Estimates, from a fitted model

For each compound: ML-estimated bandgap [eV]; ML-estimated melting temperature T_m [K]
HGaTe2O6 (Pbca), 4.1 900
cesium lanthanum silver selenide CsLa₂AgSe₄, 2.0 1500
calcium zinc cadmium nitride CaZn₁.₅Cd₀.₅N₂, 1.7 1500
CdSb₄S₇, 1.7 890
Zn₂MoSe₀.₇₅Te₀.₂₅O₇, 4.1 1100
Na₂CdSiO₄, 4.3 1500
KV(CuS₂)₂, 1.5 1100
KMnP₂O₇, 2.5 1200